ML estimates (not first-principles results):

| Crystal | Space group | System | Method | Remark | Result |
|---|---|---|---|---|---|
| tetragonal CoPt(001) covered by monoclinic HfZrO4(001) [ferroelectric hafnia (100)] | - | - | ML-r²SCAN+rVV10 | this method failed a lab check | separation work 2.30 J/m^2 |
| Br4 Cd1 Ga1 | P-1 | - | ML-HSE06 | - | predicted energy band gap 3.33 eV |
| Cl6 K2 Ru1 | C2/m | - | ML-r²SCAN+rVV10 | - | formation energy from the elements -1.52 eV/atom |
| C1 Li1 N2 Na1 | P4/nmm | Li and C on each other's sites, charge: 0 | ML-r2SCAN | - | swap energy ΔE_swap for two nearby atoms 2.79 eV |
| Nb2O5–TiO2–ZrO2 glass (35.1 mol% Nb2O5, 45.9 mol% TiO2, 18.9 mol% ZrO2) | - | - | ML-r²SCAN+rVV10 | a learned potential made the glass | mass density ρm 4.44 g/cm³ |
| rhombohedral KTbS2(10-14) covered by tetragonal Bi2O2Se(103) | - | - | ML-r²SCAN+rVV10 | this method failed a lab check | separation work 0.83 J/m^2 |
| cubic ScPt3(100)/hexagonal ZnS(0001)A [4H polytype] stack | - | - | ML-r²SCAN+rVV10 with HSE06 band edges | this method failed a lab check | ΦBn 1.93 eV |
| ordered VCu3Te3.5Se0.5 | P1 | - | ML-r2SCAN | - | mh 0.61 m₀ |